Machine-learning estimates, not calculations

compound; theory; remark; interfacial work of separation [J/m^2]
cubic SrS(100)/tetragonal InGaAs2(100) [zincblende (110)] junction; ML-predicted r2SCAN+rVV10; -; 0.38
orthorhombic TiSi(001)/rhombohedral PtCoO2(0001) junction; ML-predicted r2SCAN+rVV10; -; 5.83
orthorhombic LaGaO3(001)/orthorhombic LaScO3(100) junction; ML-predicted r2SCAN+rVV10; -; 2.87
cubic Cr3Si(100)/cubic MgPd(110) junction; ML-predicted r2SCAN+rVV10; -; 3.01
hexagonal Na3Sb(0001)/cubic LaAlO3(110) junction; ML-predicted r2SCAN+rVV10; -; 0.51
Pbcn V2C(111) on Fm-3m LaSb(100); ML-predicted r2SCAN+rVV10; -; 2.07
trigonal ZrTe2(0001)/rhombohedral CaSnF6(01-12) junction; ML-predicted r2SCAN+rVV10; this method failed a lab check: work of separation; 0.15
I4/mmm In(101) on I41/amd LuPO4(100); ML-predicted r2SCAN+rVV10; this method failed a lab check: work of separation; 0.47
P63/mmc Ru(10-10) on I4/mcm BaTe2(101); ML-predicted r2SCAN+rVV10; this method failed a lab check: work of separation; 2.46
tetragonal Ta3B2(110)/cubic PtSn2(110) junction; ML-predicted r2SCAN+rVV10; -; 3.4
SnSe(100) (Pnma)/tetragonal Cs2HgO2(101) junction; ML-predicted r2SCAN+rVV10; -; 0.23
hexagonal Os(0001)/tetragonal Zr5Te4(110) junction; ML-predicted r2SCAN+rVV10; -; 2.33